{"formula": "a-Sr0.63Al0.27Si0.1O1.24", "xc": "ML-DFT (r2SCAN)", "remark": "a learned potential made the glass", "estimated E_g (with band tails) [eV]": 3.5}